LiVSi2O7 (P21) by ML-HSE06 => high-frequency dielectric constant 2.80
ZrCoO(OH)4 (P-1) by ML-r²SCAN => high-frequency dielectric constant 3.54
monoclinic SrB$_2$O$_4$ (C2) by ML-HSE06 => high-frequency dielectric constant 2.60
triclinic SrInGe$_5$O$_2$N$_7$ (P1) by ML-HSE06 => high-frequency dielectric constant 4.31
monoclinic Hf$_2$O$_3$(TeO$_3$) (P2$_1$/c) by ML-r²SCAN => electronic contribution to the dielectric constant from r2SCAN 4.53
tetragonal CZrO$_3$ (P4mm) by ML-HSE06 => high-frequency dielectric constant 3.77
tetragonal lead thorium vanadium oxide PbThV$_2$O$_8$ (I$\bar{4}$m2) by ML-r²SCAN => high-frequency dielectric constant 4.52
monoclinic thallium yttrium beryllium fluoride TlYBeF$_6$ (P2$_1$/m) by ML-r²SCAN => high-frequency dielectric constant 2.60